A fitted model's guesses for possibly hypothetical materials (not calculations)

compound & functional & remark & n-SBH [eV] \\
\hline
NbIr (100) (P4/mmm)/YScO3 (001) (Pnma) interface & ML-r2SCAN+rVV10 with HSE06 band edges & this method failed a lab check & 2.46 \\
Ta (110) (Im-3m)/Bi2O2Se (112) (I4/mmm) interface & ML-r2SCAN+rVV10 with HSE06 band edges & this method failed a lab check & -0.62 \\